Rough figures, taken from calculations and perturbed at random

* wurtzite GaN, B atom at an interstitial site, q = +1: approximate r2SCAN long-range migration barrier (within the (0 0 1) plane) 1.88 eV
* diamond cubic Si (Fd-3m), P on Si's site next to Zn on Si's site: approximate HSE06 location of ε(0/-1) above the valence band edge 0.18 eV
* monoclinic HfO2 (P21/c), F on O's site next to Zr on Hf's site: approximate HSE06 binding energy of the +1 complex 0.12 eV
* bixbyite In2O3 (Ia-3), complex of Mo substituting for In and Zr substituting for In: approximate HSE06 binding energy for Mo_In(+1) + Zr_In(+1) → Mo_In–Zr_In(+2) -0.28 eV
* SiC, Cr(i) in charge state +1, 3C, unpaired electrons: 5: approximate r2SCAN rate-limiting migration barrier (in all three dimensions) 3.25 eV
* zinc-blende ZnSe (F-43m), complex of substitutional Cl on the Se sublattice and Cl on the Se site: approximate HSE06 (remark: the host may rearrange around Cl_Se–Cl_Se(0)) equilibrium binding energy at the conduction band's bottom 0.23 eV
* orthorhombic Si2N2O, substitutional oxygen on the nitrogen sublattice: approximate HSE06 distance of the +1/-1 level below the conduction band 2.25 eV
* wurtzite AlN, one O atom in place of a host N atom as a nearest neighbour of one Sc atom in place of a host Al atom: approximate HSE06 thermodynamic charge transition level (+1/0) from the valence band 4.61 eV
* rhombohedral LaAlO3 (R-3c), Ca on the La site next to a Si_Al substitution: approximate HSE06 binding energy of the neutral pair 5.54 eV
* beta-Ga2O3, C_O-V_O pair: approximate HSE06 (remark: the host may rearrange around C_O–v_O(+4)) transition level above valence band (+4/+2) 1.27 eV
* zircon-type HfSiO4, La on the Hf sublattice directly beside a single Y atom replacing Hf: approximate HSE06 binding energy (positive if they attract) (between neutral defects) 0.53 eV
* HfZrO4 (Pc), nearest-neighbour configuration of La occupying one Hf site and the Ga_Hf substitutional defect, an ordered alloy: approximate HSE06 (remark: the host may rearrange around Ga_Hf–La_Hf(0)) pair binding energy (Ga_Hf(0) + La_Hf(0) → Ga_Hf–La_Hf(0)) 1.56 eV
* cubic BN, Mg on B moving with a neighbouring V_B in charge state -4: approximate HSE06 (remark: The guest and the vacancy have formal charges of one sign, so they may repel, and be kept together only by the definition) long-range migration barrier (in all three dimensions) 3.51 eV
* cubic CdTe, Ga on Cd's site next to In on Cd's site: approximate HSE06 binding energy (positive if they attract) (Fermi level at mid-gap) -0.21 eV
* zinc-blende GaP, Mg_Ga-Mg_Ga complex: approximate HSE06 complex binding energy with E_F at the conduction band's bottom -0.64 eV
* α-Al2O3, Ti occupying one Al site and F on the O sublattice on neighbouring sites: approximate HSE06 binding energy of the complex formed via F_O(+1) + Ti_Al(+1) → F_O–Ti_Al(+2) -0.67 eV
* bixbyite Y2O3, Y monovacancy as a nearest neighbour of the Ge_Y substitutional defect: approximate HSE06 (remark: Ge_Y–v_Y(+2) can rearrange into a lower defect; the host may rearrange around Ge_Y–v_Y(+2); a lower state of Ge_Y–v_Y(+2) may be missing; the host may rearrange around v_Y(+1)) binding energy associated with Ge_Y(+1) + v_Y(+1) → Ge_Y–v_Y(+2) 0.78 eV
* zinc-blende InP, beryllium in place of one indium atom next to a H_i interstitial: approximate HSE06 binding energy evaluated at the valence band's top 0.76 eV
* zinc-blende SiGe, Sb on Si's site next to a vacancy of Ge, an ordered alloy: approximate HSE06 (remark: Sb_Si–v_Ge(-1) can rearrange into a lower defect; Sb_Si–v_Ge(-2) can rearrange into a lower defect; Sb_Si–v_Ge can rearrange into a lower defect) -1/-2 thermodynamic level (from VBM) 1.55 eV
* α-Ge, Si_Ge-H_i complex: approximate HSE06 complex binding energy, Si_Ge(0) + H_i(+1) → Si_Ge–H_i(+1) -0.28 eV
* GaAs (F-43m), -1 state of H in interstitial configuration, zinc-blende: approximate r2SCAN migration barrier (in all three dimensions) 1.3 eV
* garnet Y3Al5O12, La_i carrying total charge +3: approximate HSE06 (remark: r2SCAN's barrier changed by -0.34 eV from the smaller supercell to the larger, so it may not be converged in the cell's size; In r2SCAN a form with the displaced host atom further from the guest, or the host further rearranged, lies up to 0.4 eV below the lowest compact form) activation energy for migration (in all three dimensions) 1.6 eV
* quartz (SiO2) (P3221), 1NN complex of the V_O defect with C on the O sublattice: approximate HSE06 (remark: C_O–v_O(-2) has rearranged away from the named sites) energy lowering upon pairing, C_O(-2) + v_O(0) → C_O–v_O(-2) 1.55 eV
* monoclinic ZrO2, Cl at an O site paired with a Sc_Zr substitution: approximate HSE06 distance of the 0/-1 level below the conduction band 0.29 eV